Estimates, from a fitted model

compound | ML-estimated energy gap [electron-volts]
Er$_{2}$MoO$_{10}$S$_{2}$ = 3.15
Ag0.96Li0.04Hg2AlSe4 = 1.02
BaO$_{8}$SV$_{2}$ = 1.94
CuHgIO (Pna2$_{1}$) = 2.10
K$_{1.7}$Ag$_{0.3}$SnTe$_{3}$ = 1.04
Nb$_{2}$AgCr$_{0.5}$P$_{0.5}$S$_{10}$ = 1.29
Rb$_{3}$Bi$_{0.06}$Sb$_{1.94}$Br$_{9}$ = 2.43
CrAg(AsS3)2 = 1.29